Estimated by a model fitted to DFT

Compound & Functional & Remark & Work of separation [J/m²] \\
\hline
cubic PbTe(100) covered by cubic TmIn$_3$(100) & ML-estimated r²SCAN+rVV10 & this method failed a lab check: work of separation & 1.26 \\
monoclinic Ga$_4$GeO$_8$(001) covered by W(100) (Im-3m) & ML-estimated r²SCAN+rVV10 & this method failed a lab check: work of separation & 3.41 \\
P63mc CdS(10-10) on R-3m KHoS2(0001) & ML-estimated r²SCAN+rVV10 & - & 0.4 \\
tetragonal TlInSe$_2$(211) covered by cubic TiN(100) & ML-estimated r²SCAN+rVV10 & this method failed a lab check: work of separation & 0.69 \\